Properties predicted by machine learning for known or invented materials (not first-principles results)

ML-r²SCAN+rVV10 run on Mo7Bi8Se14S12 (P3, trigonal) finished: CBM effective mass = 0.4 m0
ML-HSE06 + spin-orbit coupling run on InAs/InxAl1−xP (x = 0.875) heterojunction (substrate: InP(001)) (remark: this method failed a lab check) finished: valence-band edge of InAs above that of In0.875Al0.125P = 0.6 eV
ML-DFT-HSE06 run on Rb2PtC2O6 (C2/m, monoclinic) finished: predicted band-gap energy = 3.2 eV
ML-DFT-r2SCAN run on NbPtSi/Si(111) stack, with segregated B finished: interfacial energy per unit area (γ_int) = 1.0 J m⁻²
ML-DFT-PBEsol run on platinum germanide (Pt3Ge) (Imma, orthorhombic) finished: bulk resistivity at room temperature = 39 uOhm cm
ML-r²SCAN+U run on LiMg7GeV15O32 (C2) finished: CBM effective mass = 16 m0
ML-DFT-r2SCAN run on Ti2Mo intermetallic (Fmmm, orthorhombic) finished: formation energy = 0.0 eV atom⁻¹
ML-r²SCAN+rVV10 run on C48Si17Ta35 glass (ρ = 2.791 g/cm³) (remark: a learned potential made the glass) finished: formation energy per atom = 0.1 eV atom⁻¹
an ML model of a dielectric-dependent hybrid + spin-orbit coupling run on Ba0.5Pb0.5TiO3/CaTiO3 on K0.5Na0.5Ta0.75Nb0.25O3(001) (remark: this method failed a lab check) finished: conduction-band edge of CaTiO3 above that of Ba0.5Pb0.5TiO3 = 0.3 eV
ML-DFT-r2SCAN run on Y4In3Ir2 intermetallic (Cm, monoclinic) finished: formation energy = -0.8 eV atom⁻¹
ML-HSE06 + spin-orbit coupling run on Al0.1875Ga0.8125As0.0625P0.9375/GaAs on In0.3125Ga0.6875P(001) (remark: this method failed a lab check) finished: valence-band edge of Al0.1875Ga0.8125As0.0625P0.9375 above that of GaAs = -0.5 eV
ML-DFT-r2SCAN run on fcc Cu, Y in dilute solid solution finished: E_sol relative to the pure solute element = 1.1 eV
ML-DFT-r2SCAN run on Au (Fm-3m, cubic), Ag in dilute solid solution finished: E_sol relative to the pure solute element = -0.2 eV
ML-r²SCAN+rVV10 run on hexagonal antiperovskite Ba3LiN, (10-10) facet finished: work function = 2.6 eV
ML-r²SCAN with HSE06 band edges run on magnesium tungsten oxide (MgWO4) (P2/c, monoclinic), Cl incorporated on the O sublattice (Cl_O) (remark: further charges may be stable) finished: (+1/0) charge transition level above the VBM = 3.8 eV
ML-DFT-PBEsol run on lanthanum yttrium boride (LaY3B24) (P4/mmm, tetragonal), (311) facet finished: work function = 4.1 eV
ML-DFT-r2SCAN run on Ga2GeO5 (Pnnm, orthorhombic) (remark: without LO-TO splitting) finished: maximum zone-center phonon frequency (no LO-TO splitting) = 923 cm⁻¹
ML-optB86b-vdW run on Ag2CuV4Al2Se12 (P3m1, trigonal) finished: predicted band-gap energy = 0.0 eV
ML-DFT-r2SCAN run on zirconium copper silicide (ZrCuSi) (Pnma, orthorhombic) finished: formation energy = -0.7 eV atom⁻¹
ML-r²SCAN+rVV10 run on CuZn(110) in contact with calcite-type CaCO3(10−14) (remark: this method failed a lab check) finished: reversible work per unit area to separate the interface into two free surfaces = 0.5 J m⁻²
ML-DFT-r2SCAN run on silver iron aluminum oxide (Ag2FeAlO4) (P-3m1, trigonal), Al–Fe exchange defect, charge: 0 finished: ΔE for site exchange of a nearby atom pair = 0.0 eV
ML-DFT-r2SCAN run on LaBaSi2Ge2N7 (P63mc, hexagonal), at 300 K finished: phonon thermal conductivity of the isotopically pure crystal = 5 W/m-K
ML-DFT-r2SCAN run on La3Sn7/Ge(100) stack finished: interfacial energy per unit area (γ_int) = 0.2 J m⁻²
ML-r²SCAN+rVV10 run on silver phosphide (Ag3P) (I4132, cubic), (110) facet finished: E_surf = 0.9 J m⁻²
ML-DFT-r2SCAN run on CuInCr4S8 (F-43m), at 300 K finished: phonon thermal conductivity of the isotopically pure crystal = 12 W/m-K
ML-r²SCAN+rVV10 with HSE06 band edges run on Immm CsS(011) on top of I-42d AgAlSe2(101), lattice match 2 finished: valence-band edge of CsS above that of AgAlSe2 = 1.0 eV
ML-r²SCAN+rVV10 with HSE06 band edges run on Mo(110) on BaSO4(100) (baryte structure) finished: n-type SBH = 2.9 eV
ML-DFT-r2SCAN run on calcium tungsten oxide (CaWO3) (Pnma, orthorhombic), neutral vacant O site (Va_O), O-rich finished: formation energy E_f = 5.5 eV
ML-DFT-r2SCAN run on Hf3NbN4 (R-3m), (10-11) surface finished: work function = 3.5 eV
ML-r²SCAN+U and HSE06 run on strontium vanadium oxide (SrV2O5) (Pmmn, orthorhombic) finished: ε(0) = 9
ML-HSEsol run on PbZnIn(OH)S3 (P-3m1) finished: formation energy = -0.8 eV atom⁻¹
ML-DFT-r2SCAN run on calcium rhodium arsenide (Ca2Rh3As2) (C2/m, monoclinic), (20-1) facet finished: work function = 2.7 eV